A fitted model's guesses for possibly hypothetical materials (not simulated directly):

ML-r2SCAN+rVV10 gives triclinic Se₁₀Cl₁₄Br₂Pb [P1̄] a splitting between the lowest and second-lowest conduction bands of 0.03 eV.

ML-r2SCAN+rVV10 predicts that tetragonal C₁₄H₁₈Cl₂ZnN₂ [P4̄b2] has a splitting between the lowest and second-lowest conduction bands of 0.03 eV.

ML-r2SCAN+rVV10 predicts that orthorhombic Sb₃AsP₂Se₁₂ [Fddd] has a splitting between the lowest and second-lowest conduction bands of 0.03 eV.

ML-r2SCAN gives orthorhombic KBi₃O₄Cl₂ [Amm2] a splitting between the lowest and second-lowest conduction bands of 0.68 eV.

ML-r2SCAN predicts that monoclinic K₂LiPO₃ [C2] has a splitting between the lowest and second-lowest conduction bands of 0.18 eV.

ML-r2SCAN+rVV10 gives monoclinic CsAgHgCl₄ [P2₁/m] a splitting between the lowest and second-lowest conduction bands of 1.07 eV.

ML-r2SCAN+rVV10 predicts that hexagonal AgYTeS [P6₃mc] has a splitting between the lowest and second-lowest conduction bands of 0.18 eV.

ML-r2SCAN+rVV10 predicts that CaY2Se4 [Fd-3m] has a splitting between the lowest and second-lowest conduction bands of 0.01 eV.

ML-r2SCAN gives MoB2O6 [C2] a splitting between the lowest and second-lowest conduction bands of 0.29 eV.

ML-r2SCAN+rVV10 gives monoclinic Rb₃FICl [P2₁/m] a splitting between the lowest and second-lowest conduction bands of 1.26 eV.

ML-r2SCAN+rVV10 predicts that orthorhombic ordered Ga₀.₂Al₀.₈N [Imm2] has a splitting between the lowest and second-lowest conduction bands of 1.01 eV.

ML-r2SCAN gives monoclinic Ra₂ScTaO₆ [C2/m] a splitting between the lowest and second-lowest conduction bands of 0.08 eV.